| Formula | Functional | Remark | Estimated Eg (Tauc) [eV] |
|---|---|---|---|
| a-Y-Hf-Ti-Ta-O (cation ratio Y:Hf:Ti:Ta = 37:24:20:19) | ML-r²SCAN with HSE06's shift | a learned potential made the glass; this method failed a lab check | 4.5 |
| amorphous Nb74Co14P12 oxide | ML-r²SCAN with HSE06's shift | a learned potential made the glass; this method failed a lab check | 4.1 |